Surrogate-model predictions for known or invented materials (not first-principles results).

Compound, Theory, Remark, Valence band offset of BeF₂ with respect to TbN [eV]
"trigonal BeF₂ (101̄0) on a NaCl-type TbN (100) substrate, coincidence cell 2", ML-r²SCAN+rVV10 with HSE06 band edges, 4f levels left out, -6.10